Rough figures, taken from calculations and perturbed at random

crystal	symmetry	system	theory	remark	result
α-Al2O3	R-3c	C on Al's site next to N on O's site	approximate hybrid DFT (HSE06)	the host may rearrange around C_Al(-2)	Eb (energy cost of separating the pair) for (C(Al)-N(O))³⁻ from C(Al)²⁻ + N(O)⁻ 1.06 eV
magnesium monoxide	-	N(O)-Ti(Mg) complex	approximate hybrid DFT (HSE06)	-	acceptor ionization energy (0/−) 7.14 eV
beta-trisilicon tetranitride	P63/m, no. 176	P(Si)-v(Si) complex	approximate hybrid DFT (HSE06)	the host may rearrange around P_Si–v_Si(0); P_Si–v_Si can rearrange into a lower defect; v_Si can rearrange into a lower defect	Eb (energy cost of separating the pair) for (P(Si)-v(Si))⁰ from P(Si)⁺ + v(Si)⁻ 1.44 eV
cubic yttrium(III) oxide	Ia-3, no. 206	Ge(Y)-H(i) complex	approximate hybrid DFT (HSE06)	-	Eb (energy cost of separating the pair) for (Ge(Y)-H(i))²⁻ from Ge(Y)⁻ + H(i)⁻ -0.15 eV
β-gallia	-	migration of the Ti(Ga)–v(Ga) pair, charge state -2	approximate hybrid DFT (HSE06)	-	E_mig along [0 1 0] 2.95 eV
cubic indium sesquioxide	-	Mg(In)-Si(In) complex	approximate hybrid DFT (HSE06)	-	E(+/0) - E_VBM 1.25 eV
carbon	Fd-3m, no. 227	O(C)-C(i) complex	approximate hybrid DFT (HSE06)	-	Eb (energy cost of separating the pair) for (O(C)-C(i))⁰ from O(C)⁰ + C(i)⁰ 9.73 eV
α-quartz germanium oxide	-	migration of the Ta interstitial, charge state +2, unpaired electrons: 1	approximate DFT (r2SCAN)	In r2SCAN a form with the displaced host atom further from the guest, or the host further rearranged, lies up to 0.3 eV below the lowest compact form	E_mig along [0 0 1] 1.29 eV
gallium mononitride	-	Ca(Ga)-Li(Ga) complex	approximate hybrid DFT (HSE06)	the host may rearrange around Ca_Ga–Li_Ga(0)	E(0/2−) - E_VBM 1.38 eV
monoclinic HfO2	P21/c	Sn on Hf's site next to interstitial O	approximate hybrid DFT (HSE06)	-	Eb (energy cost of separating the pair) for (Sn(Hf)-O(i))⁺ from Sn(Hf)⁰ + O(i)⁺ -0.03 eV
BAs	F-43m	Sn migration by the interstitial mechanism, zinc-blende, charge +2	approximate DFT (r2SCAN)	r2SCAN's barrier changed by +1.13 eV from the smaller supercell to the larger, so it may not be converged in the cell's size; In r2SCAN the search met a form with two or more host atoms on other elements' sites, 2.9 eV under the path's top	ΔEm for 3D migration 3.13 eV
zinc-blende GaAs	F-43m	Cu on Ga's site next to Zn on Ga's site	approximate hybrid DFT (HSE06)	-	E(2−/3−) - E_VBM 1.06 eV